Surrogate-model predictions

Q: What does surrogate r2SCAN+rVV10 give for P63mc ZnO(0001)B on I4/mmm Bi2O2Se(112)?
A: The work of separation per unit area is 1.69 J m-2.